Estimates for ideal, clean interfaces

body-centered tetragonal In(001) grown on tetragonal FeF2(001) by ML-estimated r2SCAN+rVV10 (remark: this method failed a lab check: work of separation) => ideal work of separation (W_sep) 0.8 J m⁻²
SiC(100) [F-43m] grown on PbFCl-type LaSF(001) by ML-estimated r2SCAN+rVV10 => ideal work of separation (W_sep) 2.12 J m⁻²
cubic Ir3Ge7(110) grown on hexagonal NbN(10-10) by ML-estimated r2SCAN+rVV10 => ideal work of separation (W_sep) 1.61 J m⁻²
P63/mmc WB2(0001) on Fm-3m K2O(111) by ML-estimated r2SCAN+rVV10 (remark: this method failed a lab check: work of separation) => ideal work of separation (W_sep) 0.75 J m⁻²
rhombohedral Ni3Se2(10-11) grown on cubic CsBr(110) by ML-estimated r2SCAN+rVV10 (remark: this method failed a lab check: work of separation) => ideal work of separation (W_sep) 0.35 J m⁻²
bcc Ta(111) grown on C15 ScNi2(111) by ML-estimated r2SCAN+rVV10 => ideal work of separation (W_sep) 5.53 J m⁻²
Pmmn RuB2(001) on P-3m1 PtSe2(0001) by ML-estimated r2SCAN+rVV10 => ideal work of separation (W_sep) 1.4 J m⁻²
I-4 ZnGa2S4(100) on Pbcm TlF(100) by ML-estimated r2SCAN+rVV10 => ideal work of separation (W_sep) 0.22 J m⁻²
tetragonal MnAl(001) grown on tetragonal Hf2Ge(211) by ML-estimated r2SCAN+rVV10 => ideal work of separation (W_sep) 3.57 J m⁻²
Fm-3m Au(111) on P-3m1 Nd2O2S(0001) by ML-estimated r2SCAN+rVV10 (remark: this method failed a lab check: work of separation) => ideal work of separation (W_sep) 0.9 J m⁻²
Y2Si2O7(111) (thortveitite type)/RuAl(110) interface by ML-estimated r2SCAN+rVV10 (remark: this method failed a lab check: a work of adhesion's change between two substrates) => separation work 1.02 J m⁻²
cubic Sc3InN(110) grown on hexagonal Tc(10-11) by ML-estimated r2SCAN+rVV10 => ideal work of separation (W_sep) 3.14 J m⁻²
R-3m NaN3(11-20) on F-43m AlP(110) by ML-estimated r2SCAN+rVV10 => ideal work of separation (W_sep) 0.71 J m⁻²
monoclinic Cu2GeSe3(010) grown on perovskite YCrO3(001) by ML-estimated r2SCAN+rVV10 => ideal work of separation (W_sep) 1.25 J m⁻²
MgF2(100) (rutile type)/Pd(111) interface by ML-estimated r2SCAN+rVV10 (remark: this method failed a lab check: a work of adhesion's change between two substrates) => separation work 0.48 J m⁻²
P63/mmc BN(0001) on Fm-3m AgBr(100) by ML-estimated r2SCAN+rVV10 => ideal work of separation (W_sep) 0.34 J m⁻²
trigonal TiSe2(0001) grown on orthorhombic CaCl2(010) by ML-estimated r2SCAN+rVV10 (remark: this method failed a lab check: work of separation) => ideal work of separation (W_sep) 0.18 J m⁻²
Fd-3m LuIr2(110) on Fm-3m HgPo(110) by ML-estimated r2SCAN+rVV10 => ideal work of separation (W_sep) 2.66 J m⁻²
La(001) on Ca-ended CaZrO3(010) (orthorhombic perovskite structure) by ML-estimated r2SCAN+rVV10 (remark: this method failed a lab check: a work of adhesion's change between two substrates) => separation work 1.1 J m⁻²
cubic LaPb3(100) grown on monoclinic Ba3As14(010) by ML-estimated r2SCAN+rVV10 (remark: this method failed a lab check: work of separation) => ideal work of separation (W_sep) 0.84 J m⁻²
orthorhombic KCuO2(110) grown on rhombohedral RbTmO2(10-14) by ML-estimated r2SCAN+rVV10 => ideal work of separation (W_sep) 0.56 J m⁻²
orthorhombic InVO4(011) grown on perovskite SrBiO3(011) by ML-estimated r2SCAN+rVV10 => ideal work of separation (W_sep) 1.07 J m⁻²
tetragonal MoO2(100) grown on rhombohedral Fe2O3(01-12) by ML-estimated r2SCAN+rVV10 (remark: this method failed a lab check: work of separation) => ideal work of separation (W_sep) 2.09 J m⁻²
F-43m TaRuSb(110) on F-43m BP(100) by ML-estimated r2SCAN+rVV10 => ideal work of separation (W_sep) 3.41 J m⁻²
tetragonal FePd(001) grown on α-Ti3SiC2(10-12) by ML-estimated r2SCAN+rVV10 => ideal work of separation (W_sep) 4.33 J m⁻²
R-3m PdCoO2(0001) on Fm-3m SnTe(110) by ML-estimated r2SCAN+rVV10 (remark: this method failed a lab check: work of separation) => ideal work of separation (W_sep) 2.59 J m⁻²
orthorhombic NiGe(011) grown on CaCu5-type YCo5(0001) by ML-estimated r2SCAN+rVV10 => ideal work of separation (W_sep) 3.24 J m⁻²
orthorhombic Zr2Se(100) grown on cubic BeSe(110) by ML-estimated r2SCAN+rVV10 (remark: this method failed a lab check: work of separation) => ideal work of separation (W_sep) 1.1 J m⁻²
Ta2B(101) (CuAl2 type)/Pt3Sn(111) interface by ML-estimated r2SCAN+rVV10 (remark: this method has passed no lab check, and failed one on pairs that react) => separation work 4.37 J m⁻²
orthorhombic LaGaO3(001) grown on cubic GaAs(110) by ML-estimated r2SCAN+rVV10 => ideal work of separation (W_sep) 1.48 J m⁻²
hexagonal NbAu2(10-10) grown on orthorhombic PtGe(001) by ML-estimated r2SCAN+rVV10 => ideal work of separation (W_sep) 3.63 J m⁻²
hexagonal Nb2GaC(0001) grown on chalcopyrite CaGeN2(001) by ML-estimated r2SCAN+rVV10 (remark: this method failed a lab check: work of separation) => ideal work of separation (W_sep) 3.34 J m⁻²